Estimated by a model fitted to DFT

With ML-estimated r²SCAN+rVV10, we obtain for Zr5Al3C (10-10) grown on ZrOS (110) (remark: this method failed a lab check: work of separation) a separation work of 2.12 J m-2.
Calculations on PdSb2 (100) grown on PaAs (100) with ML-estimated r²SCAN+rVV10 yield a separation work of 1.42 J m-2.
Calculations on P63/mmc Cr2AlC(10-10) on P-6m2 TaN(10-10) with ML-estimated r²SCAN+rVV10 yield a separation work of 1.72 J m-2.
With ML-estimated r²SCAN+rVV10, we obtain for trigonal Pr2O3 (0001) grown on CaO (100) a separation work of 0.98 J m-2.